Surrogate-model predictions

* Rh(111) grown on GaS(0001): ML-estimated r2SCAN+rVV10 (remark: this method failed a lab check: work of separation) work of interfacial separation 1.21 J m-2
* Im-3 IrP3(100) on Pm-3m KMgF3(100): ML-estimated r2SCAN+rVV10 work of interfacial separation 0.29 J m-2